## CMg2RuO6 in Cmcm, neutral O vacancy, O-rich
ML-r²SCAN results
ΔE_f: 3.88 eV

## melt-quenched amorphous Ge0.15Si0.16Sb0.23Se0.46
ML-r²SCAN results
remark: a learned potential made the glass
static relative permittivity ε_r: 14.7